crystal & symmetry & system & method & remark & result \\
\hline
olivine-type dicalcium germanate & - & Al replacing Ge & ML-HSE06 & further charges may be stable & charge-state transition level (+1/0) referenced to the VBM 0.7 eV \\
Zn₂WO₄ & C2/c, #15 & Au replacing Zn & ML-r²SCAN with HSE06 band edges & further charges may be stable & acceptor ionization energy (0/-1) 0.8 eV \\
PdGa5 on Ge(111) & - & - & ML-r²SCAN & - & interfacial energy per unit area (γ_int) 0.4 J m⁻² \\
a-(ZrO₂)₀.₃₉(SiO₂)₀.₃₆(BaO)₀.₂₅ & - & - & ML-r²SCAN & a learned potential made the glass & dielectric constant κ (static) 13 \\
Ni₃Sn & P6₃/mmc, #194 & Ni–Sn antisite pair, charge: 0 & ML-r²SCAN & - & close anti-site pair energy 2.0 eV \\
a-(ZrO₂)₀.₈₁₆(Nb₂O₅)₀.₁₁₇(BaO)₀.₀₆₇ & - & - & ML-r²SCAN+rVV10 & a learned potential made the glass & mass density 5.3 g/cm3 \\
Rh₂Si & P3₁21, #152 & - & ML-r²SCAN & without LO-TO splitting & top zone-centre optical mode 395 1/cm \\
Mn₇C₄ & P6₃/mmc, #194 & - & ML-r²SCAN & - & enthalpy of formation 0.0 eV atom⁻¹ \\
a-(SrO)₀.₆₇₄(SiO₂)₀.₂₅₇(La₂O₃)₀.₀₇ & - & - & ML-r²SCAN & a learned potential made the glass & formation energy -3.2 eV atom⁻¹ \\
a-SiO₂/a-HfO₂ interface with Gd–V oxide interlayer (cation ratio 75:25) & - & - & ML-r²SCAN & a learned potential made the glass; this method failed a lab check; the HfO2 is largely crystalline & threshold voltage shift -0.34 V \\
LaGdO2Cl2 & C2 & - & ML-r²SCAN+D4 & - & ε(0) 14 \\
Pu₃AlSe₂ & Immm, #71 & (101)-oriented surface & ML-r²SCAN+rVV10 & - & work function φ 3.1 eV \\
LiSc₂GaTe₄Se & I4₁/a, #88 & Ir replacing Ga & ML-HSE06 & further charges may be stable & charge-state transition level (+1/0) referenced to the VBM 0.3 eV \\
silver bismuth sulphide & C2/c, #15 & Zn at an interstitial site, growth conditions most conducive to defect formation & ML-r²SCAN with HSE06 band edges & further charges may be stable & defect formation energy at mid-gap 1.5 eV \\
crystalline Ta3Re on amorphous ZrO2 & - & - & ML-r²SCAN & a learned potential made the glass & rigid work of separation 3.8 J m⁻² \\
In₀.₁₈₇₅Al₀.₈₁₂₅As₀.₃₇₅P₀.₆₂₅/In₀.₂₅Al₀.₃₁₂₅Ga₀.₄₃₇₅As, coherently strained to (001)-oriented In₀.₂₅Ga₀.₇₅As & - & - & ML-HSE06 with spin–orbit coupling & this method failed a lab check & ΔEv (In₀.₁₈₇₅Al₀.₈₁₂₅As₀.₃₇₅P₀.₆₂₅ relative to In₀.₂₅Al₀.₃₁₂₅Ga₀.₄₃₇₅As) -0.4 eV \\
MgZnAl₄O₈ & F4̄3m, #216 & Gd replacing Al & ML-DD-RSH-CAM & further charges may be stable; 4f levels left out & charge-state transition level (+1/0) referenced to the VBM 2.1 eV \\
Ga₀.₆Dy₀.₄O₁.₅ in contact with SiGe & - & - & ML-r²SCAN with hybrid band edges & a learned potential made the glass; this method failed a lab check; 4f levels left out & conduction band offset (CBO, Ga₀.₆Dy₀.₄O₁.₅ minus SiGe) 0.8 eV \\
In₀.₇₅Al₀.₂₅As₀.₄₃₇₅P₀.₅₆₂₅/In₀.₅₆₂₅Al₀.₄₃₇₅As, coherently strained to (110)-oriented InAs & - & - & ML-HSE06 with spin–orbit coupling & this method failed a lab check & ΔEv (In₀.₇₅Al₀.₂₅As₀.₄₃₇₅P₀.₅₆₂₅ relative to In₀.₅₆₂₅Al₀.₄₃₇₅As) -0.1 eV \\
Sc₄Sb₂S₉ & C2/m, #12 & - & ML-HSE06 & - & predicted band gap 1.8 eV \\
a-(In₂O₃)₀.₂₈₂(BaO)₀.₄₃₆(ZnO)₀.₁₅₄(SiO₂)₀.₁₂₈ & - & - & ML-r²SCAN+rVV10 & a learned potential made the glass & formation energy -2.3 eV atom⁻¹ \\
Ba₆AgAs & P3̄1c, #163 & - & ML-r²SCAN & - & shear modulus of elasticity 6 GPa \\
HfAuGa & F-43m & - & ML-r²SCAN & - & me* 0.5 m_0 \\
MgBi₂Si₆O₁₆·5H₂O & P2₁, #4 & - & ML-r²SCAN & - & hole effective mass 5 m_0 \\
KBeF₄ & I4/mcm, #140 & - & ML-HSE06 & - & ε∞ 1.9 \\
cubic KCl (100) deposited on L21 Co₂FeGa (100) & - & - & ML-r²SCAN+rVV10 & this method failed a lab check & ideal work of separation 0.6 J m⁻² \\
Ga₂Al₃P₅ & Cmc2₁, #36 & - & ML-r²SCANh & - & enthalpy of formation -0.7 eV atom⁻¹ \\
GaAs₀.₁₈₇₅Sb₀.₈₁₂₅/Al₀.₂₅Ga₀.₇₅As₀.₉₃₇₅Sb₀.₀₆₂₅, coherently strained to (001)-oriented GaAs₀.₅₆₂₅Sb₀.₄₃₇₅ & - & - & ML-HSE06 with spin–orbit coupling & this method failed a lab check & ΔEv (GaAs₀.₁₈₇₅Sb₀.₈₁₂₅ relative to Al₀.₂₅Ga₀.₇₅As₀.₉₃₇₅Sb₀.₀₆₂₅) 0.7 eV \\
Cs₂Se₇S₂ & Cm, #8 & - & ML-r²SCAN+rVV10 & - & me* 0.7 m_0 \\
AgCuInGaTe₄ & I4̄, #82 & Sn replacing In & ML-r²SCAN+rVV10 with HSE06 band edges & further charges may be stable & acceptor ionization energy (0/-1) 1.0 eV \\
Ge/Si₀.₇₁₈₇₅Ge₀.₂₈₁₂₅, coherently strained to (001)-oriented Al₀.₅₆₂₅Ga₀.₄₃₇₅As & - & - & ML-HSE06 with spin–orbit coupling & this method failed a lab check & ΔEc (Si₀.₇₁₈₇₅Ge₀.₂₈₁₂₅ relative to Ge) -0.5 eV \\
NiCu2O2(SeO4) & I-4 & - & ML-HSE06 & - & predicted band gap 3.2 eV \\